According to ML-DFT-r2SCAN, GdNiP (P4/nmm, tetragonal) has a bulk modulus of 120 GPa. According to ML-DFT-r2SCAN, ThZrNbSb (P2_1/m, monoclinic) has a bulk modulus of 103 GPa.